- Cs<sub>4</sub>GeTe<sub>6</sub> in P2<sub>1</sub>/c: ML-r2SCAN+rVV10 average lattice thermal conductivity κ<sub>L</sub> at 300 K without isotope scattering (Boltzmann transport equation, r2SCAN) 0.267 W/(m·K)
- Co<sub>3</sub>SSe<sub>11</sub>Zn<sub>9</sub> in Immm, temperature: 300: ML-r2SCAN average lattice thermal conductivity κ<sub>L</sub> at 300 K without isotope scattering (Boltzmann transport equation, r2SCAN) 8.6 W/(m·K)
- Nd<sub>2</sub>O<sub>9</sub>Si<sub>3</sub> in P6<sub>3</sub>/m, temperature: 300 K: ML-r2SCAN phonon thermal conductivity of the isotopically pure crystal 2.79 W/(m·K)
- Ca<sub>6</sub>S<sub>8</sub>Zr in Fm-3m, temperature: 300 K: ML-r2SCAN+rVV10 phonon thermal conductivity of the isotopically pure crystal 6.3 W/(m·K)
- AlAsO<sub>8</sub>Zr<sub>2</sub> in P-42m, temperature: 300 K: ML-r2SCAN phonon thermal conductivity of the isotopically pure crystal 13.3 W/(m·K)
- RaBe2Se2S in P-42c, at 300 K: ML-r2SCAN phonon thermal conductivity of the isotopically pure crystal 4.6 W/(m·K)
- K2CuV2O7 in P-421m, temperature: 300: ML-r2SCAN+rVV10 average lattice thermal conductivity κ<sub>L</sub> at 300 K without isotope scattering (Boltzmann transport equation, r2SCAN) 0.94 W/(m·K)
- ordered Hg<sub>0.5</sub>Mg<sub>0.5</sub>Te in P3m1: ML-r2SCAN average lattice thermal conductivity κ<sub>L</sub> at 300 K without isotope scattering (Boltzmann transport equation, r2SCAN) 1.71 W/(m·K)
- Cd<sub>2</sub>O<sub>2</sub>SSe<sub>7</sub>Zn<sub>8</sub> in I-4, temperature: 300: ML-r2SCAN average lattice thermal conductivity κ<sub>L</sub> at 300 K without isotope scattering (Boltzmann transport equation, r2SCAN) 5.8 W/(m·K)
- La<sub>2</sub>PuSe<sub>5</sub> in Pnma, temperature: 300 K: ML-r2SCAN phonon thermal conductivity of the isotopically pure crystal 1.48 W/(m·K)
- BiCs<sub>2</sub>TeY in Pbcm: ML-r2SCAN average lattice thermal conductivity κ<sub>L</sub> at 300 K without isotope scattering (Boltzmann transport equation, r2SCAN) 0.44 W/(m·K)
- Ba<sub>2</sub>N<sub>3</sub>V in Cmce, temperature: 300 K: ML-r2SCAN phonon thermal conductivity of the isotopically pure crystal 2.05 W/(m·K)
- Be<sub>2</sub>CaSe<sub>3</sub> in Cc: ML-r2SCAN average lattice thermal conductivity κ<sub>L</sub> at 300 K without isotope scattering (Boltzmann transport equation, r2SCAN) 3.05 W/(m·K)
- rhodium orthovanadate (RhVO<sub>4</sub>) in Cmcm, temperature: 300 K: ML-r2SCAN phonon thermal conductivity of the isotopically pure crystal 32.2 W/(m·K)
- BiF<sub>14</sub>SiTl<sub>3</sub>U in P-1, temperature: 300 K: ML-r2SCAN+U phonon thermal conductivity of the isotopically pure crystal 0.48 W/(m·K)
- AlPTe<sub>2</sub>Zn<sub>2</sub> in P2<sub>1</sub>, temperature: 300 K: ML-r2SCAN phonon thermal conductivity of the isotopically pure crystal 11.7 W/(m·K)
- Ca<sub>8</sub>Cu<sub>5</sub>Na<sub>5</sub>O<sub>34</sub>V<sub>8</sub> in I-4, temperature: 300 K: ML-r2SCAN+U phonon thermal conductivity of the isotopically pure crystal 1.37 W/(m·K)
- AsBa in Pbca, temperature: 300 K: ML-r2SCAN phonon thermal conductivity of the isotopically pure crystal 1.41 W/(m·K)
- InNbO<sub>6</sub>Sr<sub>2</sub> in P2<sub>1</sub>/c, temperature: 300 K: ML-r2SCAN phonon thermal conductivity of the isotopically pure crystal 3.7 W/(m·K)
- ordered Hg<sub>0.5</sub>Zn<sub>0.5</sub>Se in Pna2<sub>1</sub>: ML-r2SCAN+rVV10 average lattice thermal conductivity κ<sub>L</sub> at 300 K without isotope scattering (Boltzmann transport equation, r2SCAN) 0.74 W/(m·K)
- Cu<sub>2</sub>MgS<sub>3</sub>SiTe in Cm: ML-r2SCAN average lattice thermal conductivity κ<sub>L</sub> at 300 K without isotope scattering (Boltzmann transport equation, r2SCAN) 4.6 W/(m·K)
- BaF<sub>5</sub>Fe in P2<sub>1</sub>2<sub>1</sub>2<sub>1</sub>, temperature: 300 K: ML-r2SCAN+U phonon thermal conductivity of the isotopically pure crystal 1.13 W/(m·K)
- Ba<sub>2</sub>BiCsO<sub>5</sub> in Immm, temperature: 300 K: ML-r2SCAN phonon thermal conductivity of the isotopically pure crystal 1.77 W/(m·K)
- ordered GdAgSe<sub>0.5</sub>S<sub>1.5</sub> in Cm, temperature: 300 K: ML-r2SCAN+rVV10 phonon thermal conductivity of the isotopically pure crystal 1.37 W/(m·K)
- ClLaO<sub>3</sub>Se in Pnma, temperature: 300 K: ML-r2SCAN phonon thermal conductivity of the isotopically pure crystal 1.39 W/(m·K)
- Be<sub>4</sub>OTe<sub>4</sub>Zn in R3m, temperature: 300: ML-r2SCAN average lattice thermal conductivity κ<sub>L</sub> at 300 K without isotope scattering (Boltzmann transport equation, r2SCAN) 21.5 W/(m·K)
- MgRhTlZr in F-43m, temperature: 300 K: ML-r2SCAN phonon thermal conductivity of the isotopically pure crystal 4.5 W/(m·K)
- In<sub>2</sub>N<sub>4</sub>SiZn in I-42m: ML-r2SCAN average lattice thermal conductivity κ<sub>L</sub> at 300 K without isotope scattering (Boltzmann transport equation, r2SCAN) 36 W/(m·K)
- CoMgRhS<sub>4</sub> in Imma, temperature: 300: ML-r2SCAN average lattice thermal conductivity κ<sub>L</sub> at 300 K without isotope scattering (Boltzmann transport equation, r2SCAN) 22.8 W/(m·K)
- B4GeO8 in C2/m: ML-r2SCAN average lattice thermal conductivity κ<sub>L</sub> at 300 K without isotope scattering (Boltzmann transport equation, r2SCAN) 32 W/(m·K)
- Ga<sub>2</sub>GeS in I-42d, temperature: 300 K: ML-r2SCAN phonon thermal conductivity of the isotopically pure crystal 10.2 W/(m·K)
- trithorium tetraphosphide (Th<sub>3</sub>P<sub>4</sub>) in I-43d, temperature: 300 K: ML-r2SCAN phonon thermal conductivity of the isotopically pure crystal 4.7 W/(m·K)